Estimates for ideal, clean interfaces

With ML-r²SCAN+rVV10, we obtain for the Au(110)/HfB2(10-11) interface a work of separation of 2.9 J/m². With ML-r²SCAN+rVV10, we obtain for the LaInO3(100)/AgGaSe2(110) interface a work of separation of 1.1 J/m². Calculations on the Pd3Sn(111)/Nb5Ge3(101) interface with ML-r²SCAN+rVV10 yield a work of separation of 3.1 J/m². With ML-r²SCAN+rVV10, we obtain for the Pd4S(100)/NbIr(101) interface a work of separation of 4.3 J/m². With ML-r²SCAN+rVV10, we obtain for Fm-3m Ir(110) on Pm-3m CoAl(110) a work of separation of 5.3 J/m². With ML-r²SCAN+rVV10, we obtain for Fm-3m CeO2(111) on Fm-3m Tl2PtCl6(111) a work of separation of 0.5 J/m². Calculations on the FePt(101)/GaS(0001) interface with ML-r²SCAN+rVV10 (remark: this method failed a lab check: work of separation) yield a work of separation of 0.7 J/m². With ML-r²SCAN+rVV10, we obtain for the SnO2(101)/SiSe2(100) interface a work of separation of 0.3 J/m².